Estimates for ideal, clean interfaces

- rhombohedral GeSb2Te4(0001)/hexagonal BaAgSb(0001) interface: estimated r2SCAN+rVV10 W_sep 0.49 J m⁻²
- Ccce AuSn4(010) on P63/mmc Nb2GaC(0001): estimated r2SCAN+rVV10 W_sep 3.29 J m⁻²
- In(101) on SrVO3(110) (cubic perovskite structure): estimated r2SCAN+rVV10 (remark: this method has passed no lab check, and failed one on pairs that react) W_sep 0.65 J m⁻²
- tetragonal NbAs(101)/cubic Sc3InN(110) interface: estimated r2SCAN+rVV10 W_sep 2.69 J m⁻²
- CsCl-type HoRh(110)/NaCl-type KI(100) interface: estimated r2SCAN+rVV10 (remark: this method failed a lab check: work of separation) W_sep 0.54 J m⁻²
- rhombohedral NiS(10-11)/cubic ScPt3(100) interface: estimated r2SCAN+rVV10 W_sep 2.69 J m⁻²
- Pm-3m LaSn3(100) on Pnma TiSi(001): estimated r2SCAN+rVV10 W_sep 1.88 J m⁻²
- trigonal TiTe2(0001)/tetragonal CuGaSe2(101) interface: estimated r2SCAN+rVV10 (remark: this method failed a lab check: work of separation) W_sep 0.28 J m⁻²
- B1 MgO(100)/hexagonal NaO(10-10) interface: estimated r2SCAN+rVV10 W_sep 1.02 J m⁻²
- full-Heusler Co2MnSn(100)/hexagonal LiPd(10-10) interface: estimated r2SCAN+rVV10 W_sep 3.59 J m⁻²
- ζ-Fe2N-type W2C(010)/hexagonal Ta2GaC(0001) interface: estimated r2SCAN+rVV10 W_sep 5.62 J m⁻²
- α-Tl(0001)/zircon GdVO4(110) interface: estimated r2SCAN+rVV10 (remark: this method failed a lab check: work of separation) W_sep 0.5 J m⁻²